Crystal & Symmetry & Case & Theory & Remark & Result \\
\hline
CuAlO2(10-10) (P6_3/mmc)/HoN(100) (Fm-3m) heterostructure, fit 2 & - & - & ML-r²SCAN+rVV10 with HSE06 band edges & 4f levels left out & valence band offset ΔEv (positive if lower in HoN) -1.85 eV \\
Be2Cu3B3Te8 & P222_1, orthorhombic & - & ML-r²SCAN+rVV10 & without LO-TO splitting & highest Γ-point phonon frequency 639 1/cm \\
TlPdLa & P-62m, hexagonal & - & ML-r2SCAN & - & enthalpy of formation -0.76 eV/atom \\
ThSn3 & Pm-3m & (100) surface & ML-r2SCAN & - & vacuum work function 3.96 eV \\
Ti2Zr4Hf2SeN10 & R-3m, rhombohedral & - & ML-r2SCAN & - & optical dielectric constant 10.1 \\
Tl(0001)/CaZrO3(001) (orthorhombic perovskite structure) stack & - & - & ML-r²SCAN+rVV10 with HSE06 band edges & - & n-SBH 1.81 eV \\
Mg4B6O13 & I-43m & V on Mg's site & ML-r²SCAN with HSE06 band edges & further charges may be stable & trap level Et − Ev (+/0) 4.31 eV \\
C14H16O4S & C2/c & - & ML-r²SCAN+rVV10 & - & hole effective mass mh* 10.2 m_e \\
ScIn3O6 & P-1, triclinic & H interstitial & ML-DD-RSH-CAM & further charges may be stable & trap level Et − Ev (+/0) 4.53 eV \\
amorphous Sb21Ge32Se22Te25 & - & - & ML-r2SCAN & a learned potential made the glass & static dielectric constant ε0 31.2 \\
Cd0.4375Mg0.5625S0.5Se0.5–In0.125Al0.875As heterointerface (substrate: GaAs(001)) & - & - & ML-HSE06 with spin–orbit coupling & this method failed a lab check & valence band offset ΔEv (positive if lower in In0.125Al0.875As) -1.22 eV \\
UAgK2S4 & P2/m, monoclinic & - & ML-HSE06 & - & estimated band-gap energy 1.45 eV \\
NbCr2 on InP(110) & - & - & ML-r2SCAN & - & interfacial energy σ 0.36 J/m^2 \\
Ru5Rh (010) & Cmmm, orthorhombic & - & ML-r²SCAN+rVV10 & - & vacuum work function 4.84 eV \\
Na5P3O10·6H2O & P-1, triclinic & - & ML-r²SCAN+rVV10 & - & effective mass of electrons 0.53 m_e \\
ML Bi2Se3/TaS2 interface & - & - & ML-r²SCAN+rVV10 & - & unrelaxed separation energy per unit area 0.27 J/m^2 \\
Mo(110)/CaTiO3(001) (orthorhombic perovskite structure) stack & - & - & ML-r²SCAN+rVV10 & this method failed a lab check & work of separation (WoS) 1.95 J/m^2 \\
Mo3Tm2O12 & C2/c, monoclinic & at 300 K & ML-r2SCAN & - & isotopically pure lattice thermal conductivity 1.49 W/m-K \\
Na5IO6 & C2/m, monoclinic & - & ML-HSE06 & - & optical dielectric constant 2.71 \\
InI(001) (Cmcm)/ZnSe(110) (F-43m) junction & - & - & ML-r²SCAN+rVV10 & this method failed a lab check & work of interfacial separation 0.37 J/m^2 \\
NiMn5TiP6O24 & P1, triclinic & - & ML-r²SCAN+U & - & effective mass of electrons 3.7 m_e \\
Si0.8125Ge0.15625Sn0.03125–In0.5Al0.25Ga0.25P heterointerface (substrate: GaAs0.6875Sb0.3125(001)) & - & - & ML-HSE06 with spin–orbit coupling & this method failed a lab check & valence band offset ΔEv (positive if lower in In0.5Al0.25Ga0.25P) 0.57 eV \\
ZnSe–GaAs0.6875Sb0.3125 heterointerface (substrate: InP(001)) & - & - & ML-HSE06 with spin–orbit coupling & this method failed a lab check & valence band offset ΔEv (positive if lower in GaAs0.6875Sb0.3125) -1.10 eV \\
amorphous Hf0.6Nd0.4O1.8 on monolayer MoS2 & - & - & ML-r²SCAN with hybrid band edges & a learned potential made the glass; this method failed a lab check; 4f levels left out & electron tunneling barrier 3.18 eV \\
amorphous Ag–Zn–Te (63 at.% Ag, 18 at.% Zn and 19 at.% Te) & - & - & ML-r²SCAN+rVV10 & a learned potential made the glass & mass density (ρ) 8.27 g/cm3 \\
GaSb–Hg0.1875Zn0.6875Mg0.125Se heterointerface (substrate: In0.875Al0.125As(001)) & - & - & ML-HSE06 with spin–orbit coupling & this method failed a lab check & conduction band offset ΔEc (positive if lower in GaSb) -0.53 eV \\
Re10Zr3N20 (011) & Pmma, orthorhombic & - & ML-r2SCAN & - & vacuum work function 5.08 eV \\
GaRu3Sc4 & Cm, monoclinic & - & ML-r2SCAN & - & plasma energy 3.14 eV \\
SnCuAg2S4 & I-4, tetragonal & - & ML-r2SCAN & - & plasma energy 2.33 eV \\
amorphous Ta-Sr-Si-O-N (cation ratio Ta:Sr:Si = 76:14:10, N/(N+O) = 0.17) & - & - & ML-r²SCAN with HSE06's shift & a learned potential made the glass; this method failed a lab check & estimated Tauc gap energy ET 3.90 eV \\
IrSn3Ag3AlNa3 (0001) & P-3, trigonal & - & ML-r2SCAN & - & surface energy σ 0.40 J/m^2 \\
amorphous Fe46B38Zr16 & - & - & ML-r2SCAN & a learned potential made the glass & mass density (ρ) 6.74 g/cm3 \\